{"compound": "P6/mmm ZrB2(10-11) on C2/c MgGeO3(110)", "method": "ML-r2SCAN+rVV10 with HSE06 band edges", "remark": "this method failed a lab check", "φ_Bn [eV]": 0.5}
{"compound": "P6/mmm YCu5(11-21) on F-43m Li2AgSb(110)", "method": "ML-r2SCAN+rVV10 with HSE06 band edges", "remark": "this method failed a lab check", "φ_Bn [eV]": 0.8}
{"compound": "Fm-3m VH2(110) on I4/mcm CsN3(112)", "method": "ML-r2SCAN+rVV10 with HSE06 band edges", "remark": "this method failed a lab check", "φ_Bn [eV]": 1.9}
{"compound": "Pm-3m PdCu3(110) on Pm-3m UO3(110)", "method": "ML-r2SCAN+rVV10 with HSE06 band edges", "remark": "this method failed a lab check", "φ_Bn [eV]": 0.4}
{"compound": "Pnma Ir3Si4(100) on Fm-3m BaSe(100)", "method": "ML-r2SCAN+rVV10 with HSE06 band edges", "remark": "this method failed a lab check", "φ_Bn [eV]": 0.6}
{"compound": "TaSb₂ (001) [C2/m]/AlSb (111)A [F4̄3m] stack, lattice match 2", "method": "ML-r2SCAN+rVV10 with HSE06 band edges", "remark": "this method failed a lab check", "φ_Bn [eV]": 1.0}
{"compound": "Sn (110) [I4₁/amd]/SrAgP (101̄0) [P6₃/mmc] stack", "method": "ML-r2SCAN+rVV10 with HSE06 band edges", "remark": "this method failed a lab check", "φ_Bn [eV]": 1.0}
{"compound": "P63/mmc Tm(10-10) on I-43d Sc4C3(100)", "method": "ML-r2SCAN+rVV10 with HSE06 band edges", "remark": "this method failed a lab check; 4f levels left out", "φ_Bn [eV]": 0.5}
{"compound": "TaB₂ (101̄2) [P6/mmm]/HgCdO₂ (100) [C2/m] stack", "method": "ML-r2SCAN+rVV10 with HSE06 band edges", "remark": "this method failed a lab check", "φ_Bn [eV]": 0.0}
{"compound": "Fm-3m Co2MnGe(100) on P21212 As2SO6(001)", "method": "ML-r2SCAN+rVV10 with HSE06 band edges", "remark": "this method failed a lab check", "φ_Bn [eV]": 2.7}
{"compound": "FeCo (110) [Pm3̄m]/BeS (100) [F4̄3m] stack", "method": "ML-r2SCAN+rVV10 with HSE06 band edges", "remark": "this method failed a lab check", "φ_Bn [eV]": 2.0}
{"compound": "I41md NbP(001) on P-4m2 HgCdTe2(001) [zincblende (100)]", "method": "ML-r2SCAN+rVV10 with HSE06 band edges", "remark": "this method failed a lab check", "φ_Bn [eV]": -0.3}